Machine-learning estimates, not calculations

ML-estimated r2SCAN+rVV10 run on Fm-3m BaSe(100) with a Fm-3m LaSe(100) overlayer (remark: this method failed a lab check: work of separation) finished: work of separation = 0.5 J/m²
ML-estimated r2SCAN+rVV10 run on I4/mmm Sr2TiO4(001) on F-43m AlAs(110) finished: work of separation = 1.1 J/m²